# Learned estimates of DFT results for materials that may not exist

At the ML model of the study of adsorption in HSE06 (starting from r²SCAN's structures) level, Pr$_{3}$AlO(110) surface (space group Pm$\bar{3}$m) shows a HSE06-calculated hydrogen adsorption energy ΔE_H of -0.9 eV. At the ML-r²SCAN level, the (010) surface of TaO(AsO4) (space group C2/c) shows a r²SCAN adsorption energy of NH$_{3}$ of -1.5 eV.